| Crystal | Space group | Functional | Remark | Result |
|---|---|---|---|---|
| amorphous Ge46P9As41S4 | - | ML-r2SCAN with HSE06's shift | a learned potential made the glass; this method failed a lab check | predicted Tauc gap 0.5 eV |
| β-YF3-structured YF3(001)/Bi(0001) interface | - | ML-r2SCAN+rVV10 with HSE06 band edges | - | n-type SBH 4.4 eV |
| K4Au2SbAs | Amm2 | ML-r2SCAN+rVV10 | - | predicted energy gap 1.3 eV |
| single-layer BiOCl/Sn(100) interface | - | ML-r2SCAN+rVV10 with HSE06 band edges | this method failed a lab check | n-type SBH -0.2 eV |
| junction between La0.5Y0.5Al0.25Sc0.75O3 and PbSnxTi1−xO3 (x = 0.5) grown on LSAT(001) | - | an ML model of a dielectric-dependent hybrid+SOC | this method failed a lab check | conduction band offset Ec(second layer) − Ec(first layer) -2.4 eV |
| thortveitite-structured Sc2Si2O7(111)/Zn(0001) interface | - | ML-r2SCAN+rVV10 with HSE06 band edges | - | n-type SBH 2.0 eV |
| Ti8SnSi7 | P-1 | ML-r2SCAN, quasi-harmonic to first order | - | r²SCAN orientation-averaged coefficient of linear thermal expansion at 300 K 9 ×10⁻⁶ K⁻¹ |
| Zn4Te2SeS | I-42m | ML-HSE06+D3 | - | predicted energy gap 2.1 eV |